Formula, Theory, Remark, Result
stannite silver zinc tin sulfide (001)/tetragonal barium molybdate (112) heterointerface, ML-r2SCAN+rVV10 with HSE06 band edges, -, valence band discontinuity ΔEv (positive if higher in Ag2ZnSnS4) 3.09 eV
P21/c NdS2(100) on F-43m BN(100), ML-r2SCAN+rVV10 with HSE06 band edges, 4f levels left out, valence band discontinuity ΔEv (positive if higher in NdS2) 0.68 eV
P-3m1 Ge2As2Te5(0001) on C2/m Ga2O3(100), ML-r2SCAN+rVV10 with HSE06 band edges, -, valence band discontinuity ΔEv (positive if higher in Ge2As2Te5) 3.09 eV
cubic lead sulfide (110)/tetragonal bismuth oxybromide (001) heterointerface, ML-r2SCAN+rVV10 with HSE06 band edges, -, valence band discontinuity ΔEv (positive if higher in PbS) 3.19 eV